A fitted model's guesses for materials that may not exist (not first-principles results)

We ran ML-r2SCAN on monoclinic Ca₂HoNbO₆ (P2₁/c, #14) (remark: without LO-TO splitting) and found that its highest-frequency Γ mode without LO–TO splitting is 782 cm⁻¹.

We ran ML-r2SCAN on orthorhombic ordered Mg₁.₅Cd₂.₅MnO₅ (Fddd, #70) and found that its shear elastic modulus is 71 GPa.

When Ba6SrHf(LuO3)6 (R-3) is calculated with ML-HSE06, the estimated band gap is 5.07 eV.

When the (10-13) surface of trigonal Pt₂Rh₃Ga (P-3m1, #164) is calculated with ML-r2SCAN, the electron work function is 5.10 eV.

We ran ML-r2SCAN with HSE06 band edges on Ru₂P on a GaN(000-1) substrate (remark: this method failed a lab check) and found that its n-SBH is 1.10 eV.

We ran ML-r2SCAN+rVV10 on PbTe(100) on Al₄CO₄(110) (remark: this method failed a lab check) and found that its work of separation is 0.59 J m⁻².

We ran ML-r2SCAN and r2SCAN+rVV10 on orthorhombic barium arsenide (Pnma, #62) and found that its static k value is 21.1.

We ran ML-r2SCAN+rVV10 on amorphous hafnium tin titanium oxide (Sn/(Hf+Sn+Ti) = 0.39, Ti/(Hf+Sn+Ti) = 0.09) (remark: a learned potential made the glass) and found that its E is 137 GPa.

When the CuBS₂(101)/MoSe₂(0001) interface is calculated with ML-r2SCAN+rVV10 with HSE06 band edges, the valence band offset of CuBS₂ with respect to MoSe₂ is 0.09 eV.

When amorphous Ge57Ga31In12 oxide is calculated with ML-r2SCAN (remark: a learned potential made the glass), the static dielectric constant ε0 is 9.3.

We ran ML-r2SCAN+U on monoclinic ScMn₃OF₉ (Pm, #6) and found that its E_form is -3.12 eV per atom.

We ran ML-r2SCAN with HSE06 band edges on Sc on La's site in La2Si2O7 (C2/m) (remark: further charges may be stable) and found that its (+/0) defect level above the top of the valence band is 0.85 eV.

We ran ML-r2SCAN on tetragonal dysprosium vanadate (P4/nbm, #125) and found that its direction-averaged coefficient of linear thermal expansion (CLTE) at 300 K is 7.2 ppm/K.

When the In(001)/1L-MoS₂ junction is calculated with ML-r2SCAN+rVV10 with HSE06 band edges (remark: this method failed a lab check), the n-SBH is 0.34 eV.

We ran ML-r2SCAN+rVV10 on CdSn2O4 (Imma) and found that its estimated band gap is 0.59 eV.

We ran ML-r2SCAN on monoclinic Bi₂PdF₈ (C2/m, #12) and found that its CBM effective mass is 8.5 mₑ.

When β-Al0.5Ga1.5O3/β-Al0.75In0.25GaO3 on β-Al1.25In0.5Ga0.25O3(−201) is calculated with an ML model of a dielectric-dependent hybrid + SOC (remark: this method failed a lab check), the valence band offset of β-Al₀.₅Ga₁.₅O₃ with respect to β-Al₀.₇₅In₀.₂₅GaO₃ is -0.04 eV.

When amorphous Ti78Y18La4 oxynitride with 22% N is calculated with ML-r2SCAN with HSE06's shift (remark: a learned potential made the glass; this method failed a lab check), the estimated Eg (Tauc) is 3.41 eV.

When orthorhombic CdInSbSe (Pca2₁, #29) is calculated with ML-HSE06, the estimated band gap is 0.84 eV.

We ran ML-r2SCAN on trigonal CaPtTeO₆ (P312, #149) and found that its shear elastic modulus is 56 GPa.

When the (100) surface of monoclinic Rb₃TaSb₈ (C2, #5) is calculated with ML-r2SCAN+rVV10, the valence band maximum below the vacuum level is 3.66 eV.

We ran ML-r2SCAN on TiS on a ZnTe(110) substrate and found that its areal energy density of the interface is 0.77 J m⁻².

We ran ML-r2SCAN+rVV10 on CuAu(101)/LaAlO₃(10−14) (remark: this method failed a lab check) and found that its work of separation is 1.01 J m⁻².

We ran ML-r2SCAN+rVV10 with HSE06 band edges on Cu(001) on BaF2(111) (fluorite structure) and found that its n-SBH is 3.29 eV.

We ran an ML model of a learned potential on amorphous TaYScOx (Ta:Y:Sc = 41:32:27) and found that its mass density is 5.99 g/cm³.

We ran ML-r2SCAN on orthorhombic Ag₂SrScF₇ (Imm2, #44) and found that its CBM effective mass is 0.64 mₑ.

We ran an ML model of a dielectric-dependent hybrid + SOC on the KTaO₃/AgNbO₃ heterojunction, coherently strained to (001)-oriented LaScO₃ (remark: this method failed a lab check) and found that its valence band offset of KTaO₃ with respect to AgNbO₃ is -0.75 eV.

When trigonal Li₂MgSe₂ (P3m1, #156) is calculated with ML-r2SCAN, the electronic contribution to the dielectric constant from r2SCAN is 4.40.

We ran ML-r2SCAN+U and HSE06 on triclinic CaMn₂O₄ (P-1, #2) and found that its electronic dielectric constant is 4.31.

We ran ML-HSE06 on interstitial Mg in Mg21Zn3Sb12P4 (P-43n) (remark: further charges may be stable) and found that its (+/0) defect level above the top of the valence band is 1.18 eV.

We ran ML-r2SCAN+rVV10 on MnBi(10-10) on InGaAs₂(100) [zincblende (110)], fit 2 (remark: this method failed a lab check) and found that its work of separation is 0.93 J m⁻².

When the (111) surface of Bi2MoTe2 (Pmm2) is calculated with ML-r2SCAN+rVV10, the electron work function is 4.28 eV.